Estimated by a model fitted to DFT

Within estimated r2SCAN+rVV10, a film of VIr$_3$ (110) (Pm$\bar{3}$m) on calcium orthogermanate (010) (Pnma) (remark: this method failed a lab check: work of separation) is found to have a work of separation of 1.7 J/m².
a film of tungsten carbide (10$\bar{1}$0) (P$\bar{6}$m2) on Cu$_2$CdSnTe$_4$ (103) (I$\bar{4}$2m) was studied in estimated r2SCAN+rVV10 (remark: this method failed a lab check: work of separation), where its work of separation equals 1.2 J/m².
Within estimated r2SCAN+rVV10, P6/mmm YSi2(11-20) on P63mc CdS(10-10) (remark: this method failed a lab check: work of separation) is found to have a work of separation of 0.9 J/m².
Within estimated r2SCAN+rVV10, P4/mbm YB4(001) on I41md NbAs(001) is found to have a work of separation of 4.5 J/m².
Within estimated r2SCAN+rVV10, a film of indium (001) (I4/mmm) on vanadium diboride (10$\bar{1}$2) (P6/mmm) is found to have a work of separation of 2.5 J/m².
Within estimated r2SCAN+rVV10, a film of ScPtSb (100) (F$\bar{4}$3m) on ruthenium ditelluride (100) (Pa$\bar{3}$) is found to have a work of separation of 1.5 J/m².
Within estimated r2SCAN+rVV10, a film of Ir$_2$Si (010) (Pnma) on scandium niobate (110) (P2/c) (remark: this method failed a lab check: work of separation) is found to have a work of separation of 1.2 J/m².
a film of neodymium oxide (0001) (P$\bar{3}$m1) on zinc silicon arsenide (110) (I$\bar{4}$2d) was studied in estimated r2SCAN+rVV10, where its work of separation equals 1 J/m².
a film of Ti$_3$AlC (100) (Pm$\bar{3}$m) on sodium bifluoride (01$\bar{1}$2) (R$\bar{3}$m) was studied in estimated r2SCAN+rVV10 (remark: this method failed a lab check: work of separation), where its work of separation equals 0.7 J/m².
a film of barium hydride bromide (001) (P4/nmm) on cadmium selenide (110) (F$\bar{4}$3m) was studied in estimated r2SCAN+rVV10, where its work of separation equals 0.2 J/m².
Within estimated r2SCAN+rVV10, cadmium (0001)/YLF (112) (scheelite structure) (remark: this method failed a lab check: a work of adhesion's change between two substrates) is found to have a work of separation of 0.3 J/m².
Within estimated r2SCAN+rVV10, a film of LaNi$_2$ (111) (Fd$\bar{3}$m) on YAg (111) (Pm$\bar{3}$m) is found to have a work of separation of 2.6 J/m².
Within estimated r2SCAN+rVV10, a film of tantalum nitride (11$\bar{2}$0) (P$\bar{6}$m2) on dititanium oxide (0001) (P$\bar{3}$m1) is found to have a work of separation of 4.9 J/m².
P63/mmc Zr(0001) on Cmmm Ta5B6(010) was studied in estimated r2SCAN+rVV10, where its work of separation equals 5.3 J/m².
Within estimated r2SCAN+rVV10, a film of titanium ditelluride (0001) (P$\bar{3}$m1) on tungsten disulfide (0001) (P6$_3$/mmc) (remark: this method failed a lab check: work of separation) is found to have a work of separation of 0.3 J/m².
Within estimated r2SCAN+rVV10, P-3m1 MgBe2N2(0001) on P2/c ScNbO4(110) is found to have a work of separation of 0.8 J/m².
a film of trichromium silicide (111) (Pm$\bar{3}$n) on thallium(I) oxide (0001) (R$\bar{3}$m) was studied in estimated r2SCAN+rVV10 (remark: this method failed a lab check: work of separation), where its work of separation equals 1.5 J/m².
Within estimated r2SCAN+rVV10, a film of Ti$_3$Se$_4$ (10$\bar{1}$0) (P6$_3$/m) on Nb$_3$B$_4$ (101) (Immm) is found to have a work of separation of 2.5 J/m².
a film of boron nitride (0001) (P6$_3$/mmc) on arsenic triselenide (010) (P2$_1$/c) was studied in estimated r2SCAN+rVV10, where its work of separation equals 0.2 J/m².
a film of CoSn (0001) (P6/mmm) on BaMg$_2$As$_2$ (0001) (P$\bar{3}$m1) was studied in estimated r2SCAN+rVV10 (remark: this method failed a lab check: work of separation), where its work of separation equals 1.5 J/m².
Within estimated r2SCAN+rVV10, P-31c Ti3O(0001) on Fm-3m Cu(110) is found to have a work of separation of 4.1 J/m².
Within estimated r2SCAN+rVV10, a film of niobium-tin (110) (Pm$\bar{3}$n) on trichromium silicide (100) (Pm$\bar{3}$n) is found to have a work of separation of 4.9 J/m².
Fd-3m NdPt2(110) on Pnma CaTiO3(010) was studied in estimated r2SCAN+rVV10 (remark: this method failed a lab check: work of separation), where its work of separation equals 2.2 J/m².
a film of RbAgO (110) (I4/mmm) on MgTe$_2$O$_5$ (010) (Pbcn) was studied in estimated r2SCAN+rVV10, where its work of separation equals 0.7 J/m².